Estimates for ideal, clean interfaces

{"compound": "Ti₅Te₄(110) deposited on CoGe(100)", "method": "surrogate r2SCAN+rVV10", "interfacial work of separation [J/m2]": 1.35}
{"compound": "ScB₂(112̄0) deposited on BaAg₅(112̄1)", "method": "surrogate r2SCAN+rVV10", "interfacial work of separation [J/m2]": 2.24}
{"compound": "Pnnm InS(101) on R-3 CaSnO3(01-12)", "method": "surrogate r2SCAN+rVV10", "interfacial work of separation [J/m2]": 0.96}
{"compound": "P63/mmc Co(0001) on P213 CoSi(111)", "method": "surrogate r2SCAN+rVV10", "interfacial work of separation [J/m2]": 3.75}
{"compound": "Pm-3m MgPd(100) on P312 SrGeTeO6(11-20)", "method": "surrogate r2SCAN+rVV10", "remark": "this method failed a lab check: work of separation", "interfacial work of separation [J/m2]": 2.61}
{"compound": "HfSi(001) deposited on RbSmO₂(0001)", "method": "surrogate r2SCAN+rVV10", "remark": "this method failed a lab check: work of separation", "interfacial work of separation [J/m2]": 0.3}
{"compound": "TbHg(110) deposited on LiAlGe(110)", "method": "surrogate r2SCAN+rVV10", "remark": "this method failed a lab check: work of separation", "interfacial work of separation [J/m2]": 1.6}
{"compound": "P42/nmc Zn3P2(001) on P-43m Cu3NbSe4(100)", "method": "surrogate r2SCAN+rVV10", "interfacial work of separation [J/m2]": 0.85}
{"compound": "YIr₂(100) deposited on PtSb(101̄0)", "method": "surrogate r2SCAN+rVV10", "interfacial work of separation [J/m2]": 2.85}
{"compound": "Co₂FeAl(110) deposited on Sr₂Ru₃O₁₀(101̄)", "method": "surrogate r2SCAN+rVV10", "interfacial work of separation [J/m2]": 3.21}
{"compound": "Pm-3m YZn(110) on Im-3m Mo(110)", "method": "surrogate r2SCAN+rVV10", "interfacial work of separation [J/m2]": 3.43}
{"compound": "Ca₃SnO(100) deposited on ErAuSn(110)", "method": "surrogate r2SCAN+rVV10", "interfacial work of separation [J/m2]": 1.31}
{"compound": "Cmcm YSi(001) on Pm-3m TiTc(100)", "method": "surrogate r2SCAN+rVV10", "interfacial work of separation [J/m2]": 3.98}
{"compound": "YH₂(110) deposited on Dy(101̄0)", "method": "surrogate r2SCAN+rVV10", "interfacial work of separation [J/m2]": 1.85}
{"compound": "PtS(101) deposited on SrGeO₃(101̄)", "method": "surrogate r2SCAN+rVV10", "interfacial work of separation [J/m2]": 0.71}
{"compound": "HoTl(100) deposited on TiO₂(100) (P4₂/mnm)", "method": "surrogate r2SCAN+rVV10", "remark": "this method failed a lab check: work of separation", "interfacial work of separation [J/m2]": 2.64}
{"compound": "CeO₂(110) deposited on HfSe₃(001)", "method": "surrogate r2SCAN+rVV10", "interfacial work of separation [J/m2]": 0.5}
{"compound": "Nb₅N₆(101̄0) deposited on HfO₂(001) (Pbca)", "method": "surrogate r2SCAN+rVV10", "remark": "this method failed a lab check: work of separation", "interfacial work of separation [J/m2]": 3.61}
{"compound": "Sr₂TiO₄(001) deposited on InN(101̄0)", "method": "surrogate r2SCAN+rVV10", "interfacial work of separation [J/m2]": 1.09}
{"compound": "P4/mmm NbIr(101) on P3121 AlPO4(0001)", "method": "surrogate r2SCAN+rVV10", "remark": "this method failed a lab check: work of separation", "interfacial work of separation [J/m2]": 2.1}
{"compound": "YGa₂(0001) deposited on CaZn₂As₂(0001)", "method": "surrogate r2SCAN+rVV10", "remark": "this method failed a lab check: work of separation", "interfacial work of separation [J/m2]": 2.44}
{"compound": "Sb₂Te(0001) deposited on Pd₃B(001)", "method": "surrogate r2SCAN+rVV10", "interfacial work of separation [J/m2]": 1.47}
{"compound": "Fm-3m Rb2O(110) on Fd-3m Si(111)", "method": "surrogate r2SCAN+rVV10", "interfacial work of separation [J/m2]": 1.82}
{"compound": "Cu(111) deposited on CsBr(110)", "method": "surrogate r2SCAN+rVV10", "remark": "this method failed a lab check: work of separation", "interfacial work of separation [J/m2]": 0.38}
{"compound": "P63/m Nb3Te4(10-10) on C2/c Ta6S(100)", "method": "surrogate r2SCAN+rVV10", "interfacial work of separation [J/m2]": 1.91}
{"compound": "PtSi(011) deposited on ZnSe(110)", "method": "surrogate r2SCAN+rVV10", "remark": "this method failed a lab check: work of separation", "interfacial work of separation [J/m2]": 0.95}
{"compound": "GeF₂(100) deposited on Cu₃VS₄(110)", "method": "surrogate r2SCAN+rVV10", "interfacial work of separation [J/m2]": 0.61}
{"compound": "ScPt(110) deposited on CaGeN₂(001)", "method": "surrogate r2SCAN+rVV10", "remark": "this method failed a lab check: work of separation", "interfacial work of separation [J/m2]": 2.48}
{"compound": "ScAl₃(100) deposited on YbSi₂(112̄0)", "method": "surrogate r2SCAN+rVV10", "interfacial work of separation [J/m2]": 1.8}
{"compound": "TiTc(111) deposited on Mg(0001)", "method": "surrogate r2SCAN+rVV10", "interfacial work of separation [J/m2]": 2.68}
{"compound": "HoAs(100) deposited on Al(100)", "method": "surrogate r2SCAN+rVV10", "interfacial work of separation [J/m2]": 1.28}
{"compound": "Os(0001) deposited on MgB₉N(0001)", "method": "surrogate r2SCAN+rVV10", "remark": "this method failed a lab check: work of separation", "interfacial work of separation [J/m2]": 5.09}